calcium zirconium oxide (Ca2ZrO5) in #33, (010)-oriented surface | ML-DFT (r2SCAN) | VBM depth below vacuum: 5.20 eV